Q: What does ML-DFT-r2SCAN give for tetragonal Ga₁₅Mg₄Os (#123)?
A: The estimated energy band gap is 0.00 eV.